Rough figures, taken from calculations and perturbed at random

approximate HSE06 gives a nearest-neighbor pair of a sulfur atom occupying an oxygen site and gallium on the zinc site in wurtzite ZnO a neutral complex dissociation energy of -0.38 eV.
approximate HSE06 predicts that a complex of the N monovacancy and substitutional C on the N site at nearest-neighbour separation in wurtzite AlN (P63mc) has a E_B (neutral) of 3.87 eV.